Estimated by a model fitted to DFT

| crystal | method | remark | work of separation W_sep [J/m2] |
|---|---|---|---|
| BeO(10-10) [P6_3mc] covered by Ti5Al2C3(0001) [R-3m] | ML-estimated r²SCAN+rVV10 | this method failed a lab check: work of separation | 1.81 |
| CrB(010) [Cmcm] covered by Mo3Si(110) [Pm-3n] | ML-estimated r²SCAN+rVV10 | - | 5.57 |
| Hf(0001) [P6_3/mmc] covered by IrGe(001) [Pnma] | ML-estimated r²SCAN+rVV10 | - | 4.43 |
| Au(111) in contact with Pd2Si(10−11) | ML-estimated r²SCAN+rVV10 | this method has passed no lab check, and failed one on pairs that react | 2.27 |
| ZrSiO4(110) [I4_1/amd] covered by Fe(110) [Im-3m] | ML-estimated r²SCAN+rVV10 | this method failed a lab check: work of separation | 1.21 |
| P6/mmm NbAu2(11-20) on P6/mmm ZrB2(10-11) | ML-estimated r²SCAN+rVV10 | - | 3.39 |
| Zr5Ge3(10-10) [P6_3/mcm] covered by TmMg(100) [Pm-3m] | ML-estimated r²SCAN+rVV10 | - | 2.77 |
| Nb3B4(001) [Immm] covered by Ir(110) [Fm-3m] | ML-estimated r²SCAN+rVV10 | - | 5.49 |
| Pt2Si(101) [I4/mmm] covered by MnIr(110) [P4/mmm] | ML-estimated r²SCAN+rVV10 | - | 3.7 |
| CaAgP(10-10) [P-62m] covered by GeTe(100) [Fm-3m] | ML-estimated r²SCAN+rVV10 | - | 1.28 |
| ZnSiAs2(101) [I-42d] covered by W(110) [Im-3m] | ML-estimated r²SCAN+rVV10 | this method failed a lab check: work of separation | 2.2 |
| P4/mmm Sr2Nb5O9(001) on Cmcm YGe(010) | ML-estimated r²SCAN+rVV10 | - | 2.45 |
| NdMg2(110) [Fd-3m] covered by TiO(20-1) [C2/m] | ML-estimated r²SCAN+rVV10 | - | 1.97 |
| Ti2AlN(0001) [P6_3/mmc] covered by NiSb(10-11) [P6_3/mmc] | ML-estimated r²SCAN+rVV10 | - | 3.84 |
| LaLuO3(100) [Pnma] covered by Pt(110) [Fm-3m] | ML-estimated r²SCAN+rVV10 | this method failed a lab check: work of separation | 1.89 |
| Fm-3m Pt(100) on Pm-3m RuAl(110) | ML-estimated r²SCAN+rVV10 | - | 4.78 |
| Pnnm Ti2Se(010) on P-3m1 La2O2S(0001) | ML-estimated r²SCAN+rVV10 | this method failed a lab check: work of separation | 1.53 |
| SrO(100) [Fm-3m] covered by SrNbO3(010) [Pnma] | ML-estimated r²SCAN+rVV10 | this method failed a lab check: work of separation | 1.48 |
| NiS(02-21) [R3m] covered by PtTe2(0001) [P-3m1] | ML-estimated r²SCAN+rVV10 | - | 0.7 |
| Pd(111) in contact with TiSi-terminated Ti5Si3(0001) | ML-estimated r²SCAN+rVV10 | this method has passed no lab check, and failed one on pairs that react | 4.61 |
| Al2O3(100) [C2/m] covered by AlInP2(100) [P-4m2] [zincblende (110)] | ML-estimated r²SCAN+rVV10 | - | 0.44 |
| PbTiO3(100) [P4mm] covered by RbLuS2(0001) [R-3m] | ML-estimated r²SCAN+rVV10 | - | 0.34 |
| P4/mmm FePt(101) on P6422 TaSi2(0001) | ML-estimated r²SCAN+rVV10 | - | 4.52 |
| Li(110) on Zr-ended Zr2SnC(0001) (211 MAX structure) | ML-estimated r²SCAN+rVV10 | this method has passed no lab check, and failed one on pairs that react | 1.95 |